Estimated by a model fitted to DFT

Task: estimate the ML-estimated DFT-r2SCAN result for interstitial vanadium diffusion in ordered crystalline IGZO (space group P2/m, No. 10) (q = +2).
Answer: migration barrier 1.12 eV

Task: estimate the estimated DFT-HSE06 result for a Be–H defect pair (Be_i–H_i) in m-hafnium oxide.
Answer: complex binding energy for Be_i²⁺ + H_i⁻ ⇌ (Be_i-H_i)⁺ (> 0 is attractive) 1.48 eV

Q: What does ML-DFT-HSE06 give for Mg on C's site next to interstitial Mn in C (space group Fd-3m)?
A: The complex binding energy for neutral defects (> 0 is attractive) is 6.69 eV.

Q: What does surrogate DFT-HSE06 give for a K–Si defect pair (K_Ga–Si_Ga) in monoclinic gallium oxide?
A: The complex binding energy for neutral defects (> 0 is attractive) is 3.6 eV.

Task: estimate the ML-predicted DFT-r2SCAN result for B_i diffusion in zinc telluride (ZnTe) (q = +3).
Answer: migration barrier 0.95 eV

Q: What does ML-predicted DFT-HSE06 give for a F–N defect pair (F_N–N_i) in gallium nitride (GaN) (remark: shallow levels aren't counted)?
A: The transition level ε(2+/+) measured from the VBM is 0.32 eV.

Task: estimate the ML-estimated DFT-r2SCAN result for diffusion of the P_Co-v_Co complex in fluorite-type cobalt disilicide (space group Fm-3m, No. 225).
Answer: migration barrier 2.88 eV

Q: What does surrogate DFT-HSE06 give for a Mo–Si defect pair (Mo_Al–Si_Al) in alpha-alumina?
A: The complex binding energy for Mo_Al⁻ + Si_Al⁻ ⇌ (Mo_Al-Si_Al)²⁻ (> 0 is attractive) is 1.01 eV.